Estimates, from a fitted model

# ML-estimated zero-frequency dielectric constant; ML-estimated rigidity modulus [GPa]; ML-estimated Debye temperature [K]
EuCl2O4 = 7.0 16 219
Ba1.92Nd0.04Ce0.04MgGe0.12Si1.88O7 = 8.7 43 428
Sr(ClO3)2 = 5.8 12 269
Ca1.94Sr0.06MgWO6 = 17.9 80 514
PrCrS3 = 20.9 50 360
NaCaF3 = 7.9 32 465
Cs2O8TiV2 = 17.2 25 308
Cd3Te8V2 = 17.2 11 148